YCoNbSi₂ (#119) / ML-r2SCAN / atomisation energy per atom 5.62 eV per atom
Sc₂Ni₂In (#127) / ML-r2SCAN / atomisation energy per atom 4.48 eV per atom
Ba₃LaGa₂O₈ (#15) / ML-r2SCAN / atomisation energy per atom 5.48 eV per atom
VFePt₈S (#143) / ML-r2SCAN / atomisation energy per atom 5.63 eV per atom
La₄Mn₅Co₅C₈ (#121) / ML-r2SCAN / atomisation energy per atom 5.42 eV per atom
Sb(BO₃)(MoO₃) (#143) / ML-r2SCAN+rVV10 / atomisation energy per atom 5.60 eV per atom
Ba5SrTe6 (C2/m) / ML-r2SCAN+rVV10 / atomisation energy per atom 4.42 eV per atom
RbLaI₄ (#2) / ML-r2SCAN+rVV10 / atomisation energy per atom 3.54 eV per atom
NiInO(PO₄) (#62) / ML-r2SCAN+rVV10 / atomisation energy per atom 5.22 eV per atom
Co₃Cd₄Sn₃ (#144) / ML-r2SCAN / atomisation energy per atom 2.72 eV per atom
MgIn2As2PbO10 (P-1) / ML-r2SCAN+rVV10 / atomisation energy per atom 4.60 eV per atom
Mg2HgCd2Se5 (C2) / ML-r2SCAN+rVV10 / atomisation energy per atom 2.95 eV per atom
TbScZr₂N₄ (#74) / ML-r2SCAN / atomisation energy per atom 6.86 eV per atom
Na2AgPaS4 (P-42m) / ML-r2SCAN+rVV10 / atomisation energy per atom 4.37 eV per atom
SrMo₂Zn (#33) / ML-r2SCAN+rVV10 / atomisation energy per atom 3.84 eV per atom
Ba₄ZnAg (#123) / ML-r2SCAN / atomisation energy per atom 2.28 eV per atom
Sr₂Cd (#139) / ML-r2SCAN / atomisation energy per atom 1.76 eV per atom
Hf₆V₄GaAgC₆ (#166) / ML-r2SCAN / atomisation energy per atom 6.79 eV per atom
Pt₂TaGe (#51) / ML-r2SCAN / atomisation energy per atom 6.35 eV per atom
Ca₂Mg₃Zn (#194) / ML-r2SCAN / atomisation energy per atom 1.91 eV per atom
ZrTaWB₃ (#12) / ML-r2SCAN / atomisation energy per atom 7.50 eV per atom
Sc3SBr7 (P3m1) / ML-r2SCAN+rVV10 / atomisation energy per atom 4.33 eV per atom
AgMgScSe3 (R3m) / ML-r2SCAN / atomisation energy per atom 4.01 eV per atom
Ba₂GeAs₄ (#122) / ML-r2SCAN+rVV10 / atomisation energy per atom 3.80 eV per atom